Estimated by a model fitted to DFT

Q: What does ML-estimated HSE06 give for the As_In-Mn_i complex in cubic In2O3?
A: The defect-pair binding energy for As_In(+2) + Mn_i(+3) → As_In–Mn_i(+5) is -1.35 eV.

Task: estimate the ML-estimated HSE06 result for the La_Al-N_i pair in wurtzite AlN (P63mc).
Answer: association energy for La_Al(0) + N_i(-1) → La_Al–N_i(-1) 0.48 eV